Machine-learning estimates, not calculations

InF3 (0001) (R-3c)/LiCl (100) (Fm-3m) was studied in estimated r²SCAN+rVV10, where its work of interfacial separation equals 0.31 J/m². Within estimated r²SCAN+rVV10, Cr3C2 (101) (Pnma)/WSe2 (0001) (P6_3/mmc) (remark: this method failed a lab check: work of separation) is found to have a work of interfacial separation of 0.92 J/m².